Machine-learning estimates, not calculations

Q: What does surrogate DFT (r2SCAN) give for Fe migration by the interstitial mechanism in ZrO2 (P21/c) (monoclinic, charge +1)?
A: The migration barrier is 2.77 eV.

Q: What does surrogate hybrid DFT (HSE06) give for a complex of As incorporated on the Ga sublattice and F incorporated on the O sublattice in beta-Ga2O3 (remark: shallow levels aren't counted)?
A: The transition level above valence band (+3/+1) is 2.17 eV.

Task: estimate the ML-hybrid DFT (HSE06) result for a complex of As incorporated on the Si sublattice and La incorporated on the Si sublattice in zinc-blende SiGe (F-43m) (an ordered alloy) (remark: shallow levels aren't counted).
Answer: transition level above valence band (+1/0) 0.21 eV

Q: What does ML-hybrid DFT (HSE06) give for migration of the Au interstitial in AlAs (singly negative)?
A: The migration barrier is 0.83 eV.

Task: estimate the surrogate hybrid DFT (HSE06) result for a complex of Ga incorporated on the Zn sublattice and Sn incorporated on the Zn sublattice in ZnO.
Answer: binding energy (positive if they attract) (Ga_Zn(+1) + Sn_Zn(+1) → Ga_Zn–Sn_Zn(+2)) -0.49 eV

Task: estimate the estimated hybrid DFT (HSE06) result for a complex of Be incorporated on the Hf sublattice and Ti incorporated on the Hf sublattice in monoclinic HfO2.
Answer: binding energy (positive if they attract) (Be_Hf(-2) + Ti_Hf(-2) → Be_Hf–Ti_Hf(-4)) -0.53 eV

Q: What does ML-hybrid DFT (HSE06) give for a complex of Sr incorporated on the Al sublattice and an interstitial Na atom in α-Al2O3?
A: The binding energy (positive if they attract) (Sr_Al(-1) + Na_i(+1) → Sr_Al–Na_i(0)) is 0.66 eV.

Q: What does estimated hybrid DFT (HSE06) give for a complex of Ni incorporated on the Mo sublattice and Si incorporated on the Mo sublattice in molybdenite (MoS2) (P63/mmc)?
A: The binding energy (positive if they attract) (Ni_Mo(0) + Si_Mo(-1) → Ni_Mo–Si_Mo(-1)) is 0.43 eV.

Q: What does ML-estimated hybrid DFT (HSE06) give for a complex of F incorporated on the O sublattice and Zn incorporated on the Ge sublattice in argutite (GeO2)?
A: The binding energy (positive if they attract) (between neutral defects) is 4.01 eV.

Q: What does ML-hybrid DFT (HSE06) give for Re on B's site next to interstitial K in h-BN (P63/mmc) (remark: shallow levels aren't counted)?
A: The transition level above valence band (+2/+1) is 2.01 eV.

Task: estimate the surrogate hybrid DFT (HSE06) result for a complex of Hf incorporated on the Sn sublattice and a missing O atom in cassiterite (SnO2) (remark: shallow levels aren't counted).
Answer: transition level above valence band (+1/0) 2.71 eV

Q: What does ML-predicted hybrid DFT (HSE06) give for a complex of O incorporated on the Te sublattice and Re incorporated on the Cd sublattice in CdTe?
A: The binding energy (positive if they attract) (O_Te(0) + Re_Cd(0) + e⁻ → O_Te–Re_Cd(-1)) is 0.17 eV.